Estimates for ideal, clean interfaces

We ran ML-r2SCAN+rVV10 on P42/mnm CoF2(100) on P63/mmc WSe2(0001) and found that its work of interfacial separation is 0.26 J m-2.
When cubic TmAu(110) on orthorhombic ZnGeN2(010) is calculated with ML-r2SCAN+rVV10 (remark: this method failed a lab check: work of separation), the work of interfacial separation is 2.47 J m-2.
When orthorhombic ScGe2(021) on tetragonal TaRu(101) is calculated with ML-r2SCAN+rVV10, the work of interfacial separation is 3.41 J m-2.
When cubic RbGeI3(100) on cubic KMgH3(110) is calculated with ML-r2SCAN+rVV10, the work of interfacial separation is 0.56 J m-2.
We ran ML-r2SCAN+rVV10 on Fm-3m Ca(111) on Pm-3m YbIn(100) and found that its work of interfacial separation is 1.89 J m-2.
When monoclinic AlNbO4(001) on monoclinic ScTaO4(11-1) is calculated with ML-r2SCAN+rVV10, the work of interfacial separation is 1.35 J m-2.
When Fd-3m YIr2(100) on Fm-3m Pt(111) is calculated with ML-r2SCAN+rVV10, the work of interfacial separation is 4.07 J m-2.
We ran ML-r2SCAN+rVV10 on Pd(001) on TiC(001) (rock salt structure) (remark: this method has passed no lab check, and failed one on pairs that react) and found that its work of separation (WoS) is 2.92 J m-2.
We ran ML-r2SCAN+rVV10 on P63/mmc InSe(0001) on P42/mmc PtS(101) and found that its work of interfacial separation is 0.27 J m-2.
When rhombohedral BaSnF6(11-20) on orthorhombic Cd2GeAs4(100) is calculated with ML-r2SCAN+rVV10, the work of interfacial separation is 0.34 J m-2.
We ran ML-r2SCAN+rVV10 on cubic LaRu2(110) on hexagonal WC(10-10) and found that its work of interfacial separation is 4.35 J m-2.
We ran ML-r2SCAN+rVV10 on cubic Au(100) on tetragonal In(001) and found that its work of interfacial separation is 2.12 J m-2.
We ran ML-r2SCAN+rVV10 on orthorhombic TiGe2(111) on cubic Cu(111) and found that its work of interfacial separation is 2.36 J m-2.
When orthorhombic CrB4(101) on cubic CoAl2O4(100) is calculated with ML-r2SCAN+rVV10 (remark: this method failed a lab check: work of separation), the work of interfacial separation is 2.4 J m-2.
When cubic YH2(111) on cubic LaRu2(111) is calculated with ML-r2SCAN+rVV10, the work of interfacial separation is 1.52 J m-2.